Surrogate-model predictions

Calculations on Pt(100)/BaCl2(001) with surrogate r2SCAN+rVV10 (remark: this method failed a lab check: work of separation) yield a work of separation of 0.81 J/m².
Calculations on MgCu2(110)/Rb2PtCl6(110) with surrogate r2SCAN+rVV10 (remark: this method failed a lab check: work of separation) yield a work of separation of 1.46 J/m².
Calculations on Ca(001) on HfN(001) (rock salt structure) with surrogate r2SCAN+rVV10 (remark: this method has passed no lab check, and failed one on pairs that react) yield a work of separation of 1.38 J/m².
Calculations on TiW(111) [bcc (111)]/Mo(110) with surrogate r2SCAN+rVV10 yield a work of separation of 4.81 J/m².
Calculations on Er(0001)/Ni3N(11-21) with surrogate r2SCAN+rVV10 yield a work of separation of 4.3 J/m².
With surrogate r2SCAN+rVV10, we obtain for CaS(100)/InGaSb2(001) [zincblende (100)] a work of separation of 0.48 J/m².
Calculations on P-3m1 Zr5Te6(10-11) on F-43m ZnTe(100) with surrogate r2SCAN+rVV10 (remark: this method failed a lab check: work of separation) yield a work of separation of 0.45 J/m².
With surrogate r2SCAN+rVV10, we obtain for TiSe(10-10)/SrMg2As2(10-11) (remark: this method failed a lab check: work of separation) a work of separation of 0.37 J/m².
With surrogate r2SCAN+rVV10, we obtain for RbDyS2(0001)/wurtzite CuI(10-10) a work of separation of 0.3 J/m².
Calculations on NbSe3(001)/Pt2Ge(10-10) with surrogate r2SCAN+rVV10 yield a work of separation of 1.16 J/m².
With surrogate r2SCAN+rVV10, we obtain for Na2S5(110)/GaAs(100) a work of separation of 0.66 J/m².
Calculations on Pm-3m ScAl3(100) on P4/mmm FePt(100) with surrogate r2SCAN+rVV10 yield a work of separation of 4.11 J/m².